Surrogate-model predictions

Crystal  Symmetry  Case  Theory  Remark  Result
α-quartz SiO2  P3221  B on Si's site next to a vacancy of Si  ML-DFT-HSE06  shallow levels aren't counted  donor level (1+/0) above E_v 0.7 eV
2H-tungsten disulfide  -  Se–Li defect pair (Se(S)–Li(i))  estimated DFT-HSE06  -  pair binding energy (E_F at midgap, positive means attraction) -0.09 eV
B4 zinc oxide  -  Fe–vacancy defect pair (FeZn–VO)  ML-DFT-HSE06  -  pair binding energy (Fe(Zn)× + V(O)× ⇌ (Fe(Zn)-V(O))×, positive means attraction) 0.15 eV
MgO  Fm-3m  Mn on Mg's site next to interstitial Cu  ML-DFT-HSE06  shallow levels aren't counted  double donor level (2+/1+) above E_v 2.59 eV